Estimated by a model fitted to DFT

- cubic CaF₂, pair made of C replacing Ca and Mo replacing Ca: ML-HSE06 (remark: shallow levels aren't counted) ε(+1/0) − E_v 5.52 eV
- wurtzite GaN, pair made of Mg replacing Ga and Na replacing Ga: estimated HSE06 (remark: shallow levels aren't counted) ε(-2/-3) − E_v 1.9 eV
- zinc-blende SiGe (F-43m), O on Ge's site next to Sn on Ge's site, an ordered alloy: surrogate HSE06 (remark: shallow levels aren't counted) ε(0/-2) − E_v 1.08 eV
- quartz (SiO₂) (P3₂21), pair made of Al replacing Si and Be replacing Si: ML-estimated HSE06 (remark: shallow levels aren't counted) ε(-1/-2) − E_v 3.2 eV
- Si-I, pair made of Na at an interstitial site and vanadium at an interstitial site: surrogate HSE06 (remark: shallow levels aren't counted) ε(+2/+1) − E_v 0.57 eV
- molybdenite (MoS₂) (P6₃/mmc), pair made of Ga replacing S and Sc replacing Mo: ML-HSE06 (remark: shallow levels aren't counted) ε(0/-1) − E_v 0.53 eV
- 3C-GaP, pair made of W replacing Ga and a Ga vacancy: ML-HSE06 (remark: shallow levels aren't counted) ε(0/-1) − E_v 0.55 eV
- zincite (ZnO), pair made of Y replacing Zn and Cr at an interstitial site: surrogate HSE06 (remark: shallow levels aren't counted) ε(+3/+2) − E_v 0.91 eV
- bixbyite In₂O₃, pair made of C replacing O and Ni at an interstitial site: ML-predicted HSE06 (remark: shallow levels aren't counted) ε(+2/0) − E_v 2.43 eV
- indium gallium zinc oxide InGaZnO₄ (P2/m), pair made of As replacing O and Sr replacing Ga, chemically ordered alloy: ML-HSE06 (remark: shallow levels aren't counted) ε(+4/+2) − E_v 1.31 eV
- monoclinic ZrO2 (P21/c), Nb on Zr's site next to interstitial Cl: estimated HSE06 (remark: shallow levels aren't counted) ε(-1/-2) − E_v 4.57 eV
- corundum (Al₂O₃), pair made of Y replacing Al and Fe at an interstitial site: estimated HSE06 (remark: shallow levels aren't counted) ε(0/-1) − E_v 7.96 eV
- cubic BAs (F-43m), pair made of N replacing As and an As vacancy: ML-estimated HSE06 (remark: shallow levels aren't counted) ε(+1/0) − E_v 0.64 eV
- zincblende ZnSe, pair made of In replacing Zn and Ta replacing Zn: ML-predicted HSE06 (remark: shallow levels aren't counted) ε(+2/+1) − E_v 1.89 eV
- hafnon (HfSiO₄), pair made of B replacing Si and Cu replacing Hf: estimated HSE06 (remark: shallow levels aren't counted) ε(0/-1) − E_v 1 eV
- zincblende GaAs, pair made of In replacing Ga and Cr at an interstitial site: ML-predicted HSE06 (remark: shallow levels aren't counted) ε(+2/+1) − E_v 0.11 eV